Neural-network predictions for materials that may not exist (not first-principles results).

## NaS2Sb (space group C2/m)
ML-r2SCAN+rVV10 results
formation energy: -0.78 eV per atom

## Rb2Li4P3H7O13 (space group P-1)
ML-r2SCAN meta-GGA results
mean electron effective mass: 0.56 electron masses

## ZrCrSb (space group F-43m)
ML-r2SCAN meta-GGA results
resistivity at 300 K: 50 μΩ cm

## DyGe2Pt2 (space group I4/mmm), (112) facet
ML-r2SCAN+rVV10 results
work function: 4.52 eV

## Sb0.56Se0.33Te0.07Si0.04 glass
ML-r2SCAN+D3 results
remark: a learned potential made the glass
formation energy: -0.07 eV/atom

## Na2O2 (space group C2/m), Cl on O's site
ML-r2SCAN with HSE06 band edges results
remark: further charges may be stable
transition level above valence band (+1/0): 0.94 eV

## β-Al0.25In0.25Ga1.5O3/β-Al0.5In0.5GaO3, coherently strained to (−201)-oriented β-Ga2O3
an ML model of a dielectric-dependent hybrid+SOC results
remark: this method failed a lab check
hole barrier from the first layer into the second: -0.29 eV

## TlLaS2 (space group Fd-3m), temperature: 300
ML-r2SCAN+rVV10 results
mean lattice thermal conductivity with one isotope of each element at 300 K by the Boltzmann equation in r2SCAN: 1.40 W/(m K)

## CsNdSe2 (space group P6_3/mmc)
ML-r2SCAN+rVV10 results
remark: 4f levels left out
predicted band gap: 2.18 eV

## Bi2Cu5Zn (space group P4/mmm)
ML-r2SCAN meta-GGA results
plasma frequency: 5.84 eV

## BGaLi2S4 (space group I-4), (001) facet, from the bulk band edges
ML-r2SCAN meta-GGA results
ionization potential: 6.46 eV

## Sr in Ru at 700 K
ML-r2SCAN meta-GGA results
free energy of segregation to grain boundaries: -1.66 eV

## Fe7Ir7Mo12 (space group P4/mmm)
ML-r2SCAN meta-GGA results
predicted band gap: 0.00 eV

## BaF2 (space group Fm-3m), calculated at 300 K
ML-r2SCAN meta-GGA results
isotopically pure lattice thermal conductivity: 7.8 W/(m K)

## Se0.5P0.21Te0.21Ge0.08 glass
ML-r2SCAN+rVV10 results
remark: a learned potential made the glass
formation energy: -0.01 eV/atom

## Cs2Si2Se5 (space group C2/c)
ML-r2SCAN+rVV10 results
formation energy: -1.01 eV per atom